Estimates for ideal, clean interfaces

Compound & Functional & Remark & W_sep [J m⁻²] \\
\hline
interface between Pt(111) and Si2N2O(010) & estimated r2SCAN+rVV10 & this method failed its lab check & 2.22 \\
SiC(111)A [F-43m]/cubic Cs2SnCl6(111) & estimated r2SCAN+rVV10 & - & 0.94 \\
tetragonal Ti4O5(001)/cubic Pd13Te3(100) & estimated r2SCAN+rVV10 & - & 2.63 \\
hexagonal TaB2(10-11)/cubic K2Pt(110) & estimated r2SCAN+rVV10 & this method failed a lab check: work of separation & 1.37 \\
orthorhombic Bi2O2S(011)/tetragonal SrS2(100) & estimated r2SCAN+rVV10 & - & 0.68 \\
P21/m ZrSe3(001) on I-42d SiO2(110) & estimated r2SCAN+rVV10 & - & 0.26 \\
P63/mmc Os(0001) on R-3 MgPSe3(0001) & estimated r2SCAN+rVV10 & this method failed a lab check: work of separation & 1.54 \\
hexagonal Ho(10-11)/orthorhombic TiSi(001) & estimated r2SCAN+rVV10 & - & 2.94 \\